Zn3Pt4In4 (Immm) / ML-r2SCAN / average interband dielectric loss factor ε″ over the 800–2500 nm band: 49.9
YRhAl3 (P21/m) / ML-r2SCAN / average interband dielectric loss factor ε″ over the 800–2500 nm band: 36.8